Estimates for ideal, clean interfaces

Task: estimate the ML-r2SCAN+rVV10 result for a film of NbP(001) on Fe(110).
Answer: ideal work of separation 4.38 J m-2

Task: estimate the ML-r2SCAN+rVV10 result for a film of Ta$_5$N$_6$(10-10) on SrTe(100) (remark: this method failed a lab check: work of separation).
Answer: ideal work of separation 1.46 J m-2

Task: estimate the ML-r2SCAN+rVV10 result for a film of Ti$_3$Se$_4$(10-10) on ThRh$_3$(110).
Answer: ideal work of separation 2.56 J m-2

Q: What does ML-r2SCAN+rVV10 give for P63/mcm Hf5Ge3(10-10) on Fm-3m Rb2S(110) (remark: this method failed a lab check: work of separation)?
A: The ideal work of separation is 1.04 J m-2.